Estimates for ideal, clean interfaces

P-6m2 MoP(10-10) on P42/mnm TaO2(110)
functional: ML-r²SCAN+rVV10
work of separation: 1.38 J/m²

C15 YRh2(111)/tetragonal Ba4As2O(101) interface
functional: ML-r²SCAN+rVV10
remark: this method failed a lab check: work of separation
work of separation: 1.72 J/m²

hcp Os(10-11)/tetragonal NbAs(103) interface
functional: ML-r²SCAN+rVV10
work of separation: 3.85 J/m²

monoclinic MoO2(100)/WC-type MoP(0001) interface
functional: ML-r²SCAN+rVV10
work of separation: 3.12 J/m²

orthorhombic ZrGe2(001)/cubic BeSe(110) interface
functional: ML-r²SCAN+rVV10
remark: this method failed a lab check: work of separation
work of separation: 0.54 J/m²

F-43m BeS(110) on R-3c AlF3(01-12)
functional: ML-r²SCAN+rVV10
work of separation: 0.87 J/m²

Fm-3m Ir(111) on R-3m KLaO2(0001)
functional: ML-r²SCAN+rVV10
remark: this method failed a lab check: work of separation
work of separation: 0.67 J/m²

cubic AgBr(110)/cubic ZrOS(110) interface
functional: ML-r²SCAN+rVV10
work of separation: 0.94 J/m²

C40 TaGe2(10-10)/cubic Ca3SnO(110) interface
functional: ML-r²SCAN+rVV10
remark: this method failed a lab check: work of separation
work of separation: 2.1 J/m²

hexagonal AuSn(10-10)/cubic YMg(100) interface
functional: ML-r²SCAN+rVV10
work of separation: 2.79 J/m²

P-3m1 Ta2C(01-11) on P-3m1 Ti2O(01-11)
functional: ML-r²SCAN+rVV10
work of separation: 4.59 J/m²

P4/mmm TaRu(110) on Fm-3m MgO(100)
functional: ML-r²SCAN+rVV10
remark: this method failed a lab check: work of separation
work of separation: 1.23 J/m²